Estimated by a model fitted to DFT

formula  functional  remark  work of separation W_sep [J/m^2]
Im-3m Ta(110) on P-1 Fe3Al2Si3(001)  ML-estimated r2SCAN+rVV10  this method failed a lab check: work of separation  4.12
HfN(001) with a Cu(001) overlayer  ML-estimated r2SCAN+rVV10  this method has passed no lab check, and failed one on pairs that react  2.74
full-Heusler Co2FeAl(110) deposited on orthorhombic YSi(010)  ML-estimated r2SCAN+rVV10  -  2.49
rutile-structured TiO2(100) with an AgMg(110) overlayer  ML-estimated r2SCAN+rVV10  this method failed a lab check: a work of adhesion's change between two substrates  1.24
P-3m1 MgI2(0001) on P3121 Se(10-10)  ML-estimated r2SCAN+rVV10  -  0.16
cubic HfN(100) deposited on cubic Mo3Si(110)  ML-estimated r2SCAN+rVV10  -  3.42
NaCl(110) with a Cu3Au(111) overlayer  ML-estimated r2SCAN+rVV10  this method failed a lab check: a work of adhesion's change between two substrates  0.57
Pm-3m TiTc(100) on Cmcm TiSi2(010)  ML-estimated r2SCAN+rVV10  -  5.22
rhombohedral SbI3(10-11) deposited on zinc-blende BN(100)  ML-estimated r2SCAN+rVV10  -  0.51
hexagonal NbB2(10-11) deposited on hexagonal Zn(0001)  ML-estimated r2SCAN+rVV10  -  1.79
tetragonal FeNi(001) deposited on orthorhombic ScAlO3(100)  ML-estimated r2SCAN+rVV10  this method failed a lab check: work of separation  2.5
P6/mmm YGa2(0001) on P6/mmm SrAg5(0001)  ML-estimated r2SCAN+rVV10  -  2.15